Neural-network predictions for real and hypothetical materials (not simulated directly):

formula  symmetry  functional  remark  total magnetic moment per atom [μB/atom]
Ba4Ti15Ni24Ag5  Fmm2  ML-r2SCAN  -  0.001
orthorhombic CaLiSb  Pnma, #62  ML-r2SCAN  -  0.000
rhombohedral AlCaSi4  R-3m, #166  ML-r2SCAN  -  0.000
TmBiPo  P4/nmm  ML-r2SCAN  4f moments left out  0.000
GeIrO4  P2/c  ML-r2SCAN  -  0.000
Rb2LiTaO4  Cmc21  ML-r2SCAN  -  0.000
orthorhombic As2AuCa2Co  Pmmn, #59  ML-r2SCAN  -  0.000
triclinic Ca4La2O19S5  P-1, #2  ML-r2SCAN  -  0.000